## BeGeAs$_{2}$ (space group I-42d), point defect $\mathrm{Cu_{Ge}}$, under the most favorable growth conditions for the defect
ML-r²SCAN with HSE06 band edges results
remark: further charges may be stable
energy of formation for net charge +2 with the electron chemical potential at the VBM: 2.28 eV